Rough figures, taken from calculations and perturbed at random

* m-hafnium(IV) oxide, C–Sn defect pair (C_O–Sn_Hf): approximate HSE06 (remark: some electrons of C_O–Sn_Hf(-4) may be the host's own) binding energy Eb for (C_O–Sn_Hf)⁴⁻ formed from C_O²⁻ + Sn_Hf²⁻ (positive means attraction) -1.21 eV